Machine-learning estimates, not calculations

zircon-type HfSiO4 in I41/amd, No. 141, Mo_{i} diffusion, net charge 0
functional: ML-r2SCAN
migration barrier: 0.92 eV

cubic Sc2O3, Ca_{Sc}–H_{i}
functional: ML-HSE06
binding energy (positive if they attract) (Fermi level at mid-gap): 0.44 eV